- CuGeTeO6 (space group C2/c): ML-hybrid DFT (HSE06) predicted band gap 3.59 eV
- LiScSi$_{2}$C$_{3}$ (space group P-1, No. 2): ML-DD-r²SCANH predicted band gap 1.99 eV
- RaAg$_{2}$GeSe$_{4}$ (space group I222, No. 23): ML-hybrid DFT (HSE06) predicted band gap 0.94 eV
- Na$_{2}$Li(C$_{5}$O$_{5}$)$_{2}$·6H$_{2}$O (space group P-1, No. 2): ML-hybrid DFT (HSE06) predicted band gap 2.79 eV
- Sr$_{6}$Zn$_{2}$Te$_{3}$Br$_{10}$ (space group R-3m, No. 166): ML-hybrid DFT (HSE06) predicted band gap 3.09 eV
- Na$_{2}$LiMg$_{9}$P$_{9}$H$_{6}$O$_{36}$ (space group C2/c, No. 15): ML-hybrid DFT (HSE06) predicted band gap 7.46 eV
- NaCo3PdRhO12 (space group P-31m): ML-hybrid DFT (HSE06) predicted band gap 0.36 eV
- Sr$_{3}$Tc$_{2}$P$_{3}$ (space group C2, No. 5): ML-hybrid DFT (HSE06) predicted band gap 0.00 eV
- NaNdF$_{4}$ (space group P3, No. 143): ML-hybrid DFT (HSE06) (remark: 4f levels left out) predicted band gap 9.68 eV
- SrIr4Ga2Ge4 (space group I-42m): ML-hybrid DFT (HSE06) predicted band gap 0.52 eV
- Na4Sc3AsS8 (space group Pnma): ML-DD-RSH-CAM with spin-orbit coupling predicted band gap 2.68 eV
- Ti$_{6}$Cu$_{3}$Ni$_{4}$P$_{12}$O$_{49}$ (space group C2, No. 5): ML-hybrid DFT (HSE06) predicted band gap 2.57 eV
- ZnAlGeN3 (space group P21): ML-hybrid DFT (HSE06) predicted band gap 4.04 eV
- KAgThCl$_{6}$ (space group P-31c, No. 163): ML-hybrid DFT (HSE06) predicted band gap 5.22 eV
- Ba$_{2}$Sr$_{12}$La$_{2}$Zr$_{7}$Ti$_{6}$O$_{9}$ (space group P1, No. 1): ML-hybrid DFT (HSE06) predicted band gap 0.00 eV
- Sr$_{3}$Ir$_{2}$O$_{9}$ (space group R-3, No. 148): ML-hybrid DFT (HSE06) predicted band gap 2.21 eV
- Zn$_{5}$BeO$_{4}$Br$_{4}$ (space group P-42m, No. 111): ML-evGW0 predicted band gap 4.87 eV
- ordered Na$_{0.75}$Li$_{0.25}$BeSb (space group Cmcm, No. 63): ML-hybrid DFT (HSE06) predicted band gap 1.27 eV
- CdRh18Pb2F36 (space group P21): ML-hybrid DFT (HSE06) predicted band gap 1.86 eV
- H$_{8}$C$_{12}$Br$_{5}$O$_{7}$ (space group P2$_{1}$/c, No. 14): ML-hybrid DFT (HSE06) predicted band gap 2.78 eV
- Ag$_{16}$Ho$_{8}$Al$_{8}$OSe$_{31}$ (space group P1, No. 1): ML-HSEsol (remark: 4f levels left out) predicted band gap 2.03 eV
- Ca$_{2}$CdZn$_{2}$Se$_{5}$ (space group I-4m2, No. 119): ML-hybrid DFT (HSE06) predicted band gap 2.32 eV
- CaSn3S4 (space group R3): ML-hybrid DFT (HSE06) predicted band gap 1.53 eV
- ScVGe$_{2}$Pt$_{7}$ (space group P4/mmm, No. 123): ML-hybrid DFT (HSE06) predicted band gap 0.00 eV